formula  space group  method  result
BaZnMo2O8  P-3m1  ML-r2SCAN shifted to the HSE06 gap  direct absorption onset at α = 1 μm⁻¹ 5.72 eV
Cs3Gd2Cl9  P-3m1  ML-r2SCAN and r2SCAN+rVV10  index of refraction 1.68
Cs2MgSnSe4  I-42m  ML-r2SCAN+rVV10  effective mass of holes in the c direction 2.17 m_0
Pr2Rh2AsP  Pmmm  ML-DFT (r2SCAN)  N(EF) 0.532 per eV per atom